## NaGaO2 in R-3m, N on O's site
ML-r²SCAN with HSE06 band edges results
remark: further charges may be stable
transition level ε(0/1-) measured down from the CBM: 2.57 eV